Properties predicted by machine learning for possibly hypothetical materials.

When Pt3MoAgNi2Mn6 (space group P4mm) is calculated with ML-r2SCAN, the largest atomic moment is 3.9 μB.
We ran ML-r²SCAN+rVV10 on the Ca-La-Co-Ir compound Ca3La2Co2Ir4 (space group P2/c) and found that its largest atomic moment is 1.82 μB.
When Zr2V3As3O18 (space group P-1) is calculated with ML-r²SCAN+U, the largest atomic moment is 0.84 μB.
When Ni2HfO5 (nickel hafnium oxide) (space group P1) is calculated with ML-r²SCAN+U, the largest atomic moment is 1.59 μB.
We ran ML-r²SCAN+U on SrNi2Sn2O7 (strontium nickel tin oxide) (space group I4/mmm) and found that its largest atomic moment is 1.66 μB.
We ran ML-r2SCAN on FeCo5Hf4 (space group P-1) and found that its largest atomic moment is 2.66 μB.
When the V-Ta-Ir compound V2TaIr (space group P4/mmm) is calculated with ML-r2SCAN, the largest atomic moment is 0.58 μB.
We ran ML-r2SCAN on Ga10Sn5Ge3Ir6Rh12 (space group P4/mmm) and found that its largest atomic moment is 0.227 μB.